Machine-learned estimates follow: all values approximate what the named method would give, and none is a calculation or measurement. Some random noise has been added.

The short answer is that the ML-estimated DFT-r2SCAN segregation energy (final minus initial energy as the dopant leaves the semiconductor interior for the best interface site) for the Mn interstitial at the interface of Si(110) with an overlayer of VN (rock salt) (remark: an idealized interface) is -0.86 eV.
At the ML-estimated DFT-r2SCAN level, the solute segregation energy (energy with the dopant at its preferred interface site less that with it in the semiconductor) for the Se-on-Si substitution at the amorphous Sc0.9Hf0.1O1.55/Si(001) interface (remark: an idealized interface; a learned potential made the glass) is -0.7 eV.
The ML-estimated DFT-r2SCAN data give the best-site segregation energy (interface minus semiconductor interior) for the Co interstitial at the buried interface of W-covered Ge(111) (remark: an idealized interface) as -2.3 eV.
Density functional theory with ML-estimated DFT-r2SCAN puts the dopant segregation energy for a single Ti interstitial at the interface of Si(111) with an overlayer of LaB6 (remark: an idealized interface) at -1.2 eV.
For an interstitial O atom sitting between the PdSi film and the Si(110) surface (remark: an idealized interface), the energy of segregation (dopant at the optimal interface site minus dopant in the semiconductor) expected from ML-estimated DFT-r2SCAN is -0.31 eV.
In this work, the solute segregation energy (energy with the dopant at its preferred interface site less that with it in the semiconductor) for the Cl_i defect where amorphous CaO meets Si(001) (remark: an idealized interface; a learned potential made the glass) at the ML-estimated DFT-r2SCAN level is -6.5 eV.
The ML-estimated DFT-r2SCAN data give the bulk-to-interface transfer energy (dopant energy at the best interface site minus that in the semiconductor) for substitutional As at the interface between Rh2Ge and Ge(111) (remark: an idealized interface) as about -1.1 eV.
Modelling substitutional In at the interface that Si(110) forms with Ga (remark: an idealized interface) with ML-estimated DFT-r2SCAN, one finds that the dopant segregation energy (positive if the dopant prefers the semiconductor interior to every interface site) is -0.3 eV.
For a system consisting of NbGe2 (CrSi2 type) on Si(001) with a single Ga atom replacing Si at the interface (remark: an idealized interface), the ML-estimated DFT-r2SCAN best-site segregation energy (interface minus semiconductor interior) is -1.1 eV.
If you need the interfacial segregation energy (energy at the preferred interface site, taking the semiconductor interior as zero) for a single Al atom replacing Si in the interfacial region of NiB/Si(110) (remark: an idealized interface), ML-estimated DFT-r2SCAN gives -1.37 eV.
Result for substitutional As where La5Si3 meets Si(001) (remark: an idealized interface), ML-estimated DFT-r2SCAN level, dopant segregation energy: -1.4 eV.
When Ti2AlN on Si(110) with In occupying one Si site at the interface (remark: an idealized interface) is treated with ML-estimated DFT-r2SCAN, the segregation energy is -1.6 eV.
The predicted segregation energy (energy change on moving the dopant from inside the semiconductor to its most stable interface site) for the TaC/Ge(001) heterointerface hosting a substitutional Se atom (remark: an idealized interface), using ML-estimated DFT-r2SCAN, is about -2.3 eV.
